| crystal | symmetry | case | functional | remark | result |
|---|---|---|---|---|---|
| a-S0.4Ge0.22Se0.22Si0.13Sb0.03 | - | - | ML-r²SCAN+D3 | a learned potential made the glass | formation energy E_f -0.35 eV per atom |
| GaAlZn3SrO7(10-10) slab | P6_3mc | from the bulk band edges | ML-r2SCAN | - | ionisation energy 6.04 eV |
| SbB3S6 | P3 | - | ML-HSE06 | - | electronic contribution to the dielectric constant 6.64 |
| La3Dy6SiAg3Ge2Se21 | R-3m | neutral Ag vacancy, Ag-rich | ML-r2SCAN | - | energy of formation 0.79 eV |
| WZrCu6S8 | F-43m | - | ML-r²SCAN+rVV10 | without LO-TO splitting | top zone-centre optical mode 453 cm-1 |
| Pd0.57Mo0.3B0.13 metallic glass | - | - | ML-r2SCAN | a learned potential made the glass | mass per unit volume 10.07 g/cc |
| Ac5Bi3Sb | Ama2 | Ac migration by the vacancy mechanism, path: the easiest | ML-r²SCAN+rVV10 on a learned potential's paths | - | migration barrier E_m 1.16 eV |
| GeAsSe | Pnna | Cl on Se's site, in the growth that favours it most | ML-r²SCAN+rVV10 with HSE06 band edges | further charges may be stable | energy of defect formation with the Fermi level at the gap centre 1.01 eV |
| AuCuPdSiS4 | I-4 | Zn on Si's site | ML-DD-RSH-CAM | further charges may be stable | ε(0/−) − E_v 0.25 eV |
| Al2CdGeAs4 | I-42m | point defect Si_{Al} | ML-HSE06 | further charges may be stable | ε(+/0) − E_v 1.63 eV |
| Cd3MgGe4N8 | Cmc2_1 | for T = 300 K | ML-r2SCAN | - | isotopically pure lattice thermal conductivity 23.4 W m-1 K-1 |
| two-layer Li2TeO3 slab | - | - | ML-r²SCAN+rVV10 | this method failed a lab check | work of separation W_sep 0.274 J/m^2 |
| amorphous Si49Mg28Y23 oxide | - | - | an ML model of a learned potential | - | density (d) 3.25 g/cc |
| β-Ga2O3(001) contacted by Y3Si5 | - | - | ML-r²SCAN with HSE06 band edges | this method failed a lab check | Schottky barrier Φ_n -0.10 eV |
| ZrGeO3 | R-3 | O vacancy migration, ion charge: -2, path: the easiest | ML-HSE06 on a learned potential's paths | - | migration barrier E_m 0.92 eV |
| CuNa2PS4 | C2 | - | ML-r2SCAN | - | K_0 28.5 GPa |
| a-Te0.62Sn0.17S0.12Se0.09 | - | - | ML-r²SCAN with HSE06's shift | a learned potential made the glass; this method failed a lab check | predicted Tauc band gap 0.43 eV |
| GaInZnTe2Se2 | C2 | - | ML-r²SCAN and r²SCAN+rVV10 | - | static relative permittivity 11.0 |
| FeLi3Si2O7 | P2_1 | point defect Si_{Li} | ML-HSE06 | further charges may be stable | ε(+/0) − E_v 3.86 eV |
| AgScO2(0001) (R-3m) grown on CsO(011) (Immm) | - | - | ML-r²SCAN+rVV10 with HSE06 band edges | - | valence-band offset (AgScO2 minus CsO) -0.57 eV |
| P-6m2 MoP(10-11) on Fm-3m MgS(100) | - | - | ML-r²SCAN+rVV10 | this method failed a lab check | W_sep 1.18 J/m^2 |
| Ga2Na6AsN3 | P-1 | - | ML-r2SCAN | - | static relative permittivity 12.5 |
| Re3B on InP(001) | - | - | ML-r²SCAN with HSE06 band edges | this method failed a lab check | Schottky barrier Φ_n 0.38 eV |
| Pt(111) (Fm-3m)/Ba4As2O(001) (I4/mmm) Schottky contact | - | - | ML-r²SCAN+rVV10 with HSE06 band edges | this method failed a lab check | Schottky barrier Φ_n 0.39 eV |